Neural-network predictions for possibly hypothetical materials (not simulated directly)

* Eu3In2Ga2BiAs4 (R3): ML-r²SCAN+rVV10 elastic constant (C44) 31.1 GPa
* ordered Ta0.75Nb0.25Mg (Pmmm, orthorhombic): ML-DFT-r2SCAN elastic constant (C44) 75.2 GPa